Estimated by a model fitted to DFT

* monoclinic hafnium oxide, (I_O–Zr_Hf) defect complex: ML-estimated HSE06 hybrid DFT binding energy (positive if they attract) (between neutral defects) 0.38 eV
* theta-alumina (C2/m), (Na_Al–Ti_Al) defect complex: estimated HSE06 hybrid DFT binding energy (positive if they attract) (between neutral defects) 3.34 eV